{"formula": "Ag4 B4 Pt5 Sr3", "sg": "C2/m", "xc": "ML-DFT (r2SCAN)", "estimated band gap Eg [eV]": 0.00}
{"formula": "La10Mg2Ta9Cr3Ru6", "sg": "P4/mmm", "xc": "ML-DFT (r2SCAN)", "estimated band gap Eg [eV]": 0.00}
{"formula": "Ca3Zr2NpN6", "sg": "C2/m", "xc": "ML-DFT (r2SCAN)", "estimated band gap Eg [eV]": 0.18}
{"formula": "Sr2BeZn6InCu8", "sg": "C2/c", "xc": "ML-DFT (r2SCAN)", "estimated band gap Eg [eV]": 0.00}
{"formula": "Cs6 Hf4 Ir1 O36 Sr6 Ta7", "sg": "P3m1", "xc": "ML-DFT (r2SCAN)", "estimated band gap Eg [eV]": 1.86}
{"formula": "Ba1 O8 V2 Zr1", "sg": "I-4m2", "xc": "ML-r²SCAN+rVV10", "estimated band gap Eg [eV]": 2.90}
{"formula": "O21 S6 Sc2", "sg": "P-1", "xc": "ML-DFT (r2SCAN)", "estimated band gap Eg [eV]": 4.94}
{"formula": "Mn2Cu2Ni3Rh3", "sg": "P6/m", "xc": "ML-DFT (r2SCAN)", "estimated band gap Eg [eV]": 0.00}